At the ML-r²SCAN with HSE06 band edges level, the YAu/ZnSe(001) interface (remark: this method failed a lab check) shows a hole barrier height of 1.78 eV. According to ML-r²SCAN with HSE06 band edges, the TaNi$_{2}$/Ge(001) interface (remark: this method failed a lab check) has a hole barrier height of 0.08 eV. At the ML-r²SCAN with HSE06 band edges level, the Ta$_{2}$Se/F-terminated diamond(110) interface (remark: this method failed a lab check) shows a hole barrier height of 4.53 eV. According to ML-r²SCAN with HSE06 band edges, the WC/ZnS(001) interface (remark: this method failed a lab check) has a hole barrier height of 2.22 eV. At the ML-r²SCAN with HSE06 band edges level, NbB2 on AlP(001) (remark: this method failed a lab check) shows a hole barrier height of 1.74 eV. At the ML-r²SCAN with HSE06 band edges level, the LaSe/c-BN(001) interface (remark: this method failed a lab check) shows a hole barrier height of 2.64 eV. According to ML-r²SCAN with HSE06 band edges, the LaC$_{2}$/GaN(0001) interface (remark: this method failed a lab check) has a hole barrier height of 2.87 eV. At the ML-r²SCAN with HSE06 band edges level, the MgAu/Ge(001) interface (remark: this method failed a lab check) shows a hole barrier height of 0.11 eV. At the ML-r²SCAN with HSE06 band edges level, the Rh$_{2}$Ge/CdS(0001) interface (remark: this method failed a lab check) shows a hole barrier height of 1.85 eV. According to ML-r²SCAN with HSE06 band edges, the NiAs/4H-SiC(000$\bar{1}$) interface (remark: this method failed a lab check) has a hole barrier height of 1.81 eV. At the ML-r²SCAN with HSE06 band edges level, the V$_{2}$B$_{3}$/SiGe(110) interface (remark: this method failed a lab check) shows a hole barrier height of 0.35 eV. According to ML-r²SCAN with HSE06 band edges, the TiAl$_{3}$/InGaP$_{2}$(001) interface (remark: this method failed a lab check) has a hole barrier height of 1.09 eV.